formula & theory & remark & Schottky barrier height for holes [eV] \\
\hline
LiPd(10-10)/Rb$_2$Te(111) & ML-r²SCAN+rVV10 with HSE06 band edges & this method failed a lab check & 2.0 \\
Pmmn Cu3Sn(100) on Fd-3m Ge(100) & ML-r²SCAN+rVV10 with HSE06 band edges & this method failed a lab check & 0.0 \\
WC(10-10)/K$_3$Sb(10-11) & ML-r²SCAN+rVV10 with HSE06 band edges & this method failed a lab check & 0.5 \\
TaMoN(001)/Ge$_2$Sb$_2$Te$_5$(0001) & ML-r²SCAN+rVV10 with HSE06 band edges & this method failed a lab check & 0.5 \\
Pd(100)/BaHBr(001) & ML-r²SCAN+rVV10 with HSE06 band edges & this method failed a lab check & 2.2 \\
Pbcn FeAl3Si2(110) on P63mc CdSe(11-20) & ML-r²SCAN+rVV10 with HSE06 band edges & this method failed a lab check & 1.6 \\
Ti$_5$Se$_4$(100)/HfGeO$_4$(001) & ML-r²SCAN+rVV10 with HSE06 band edges & this method failed a lab check & 5.1 \\
Pt$_3$Ge$_2$(001)/GeAsSe(001) & ML-r²SCAN+rVV10 with HSE06 band edges & this method failed a lab check & 1.4 \\